{"formula": "Ra3P2S8", "sg": "I41/a", "case": "at 300 K", "xc": "ML-r2SCAN+rVV10", "κ_lat without phonon-isotope scattering [W/mK]": 0.8}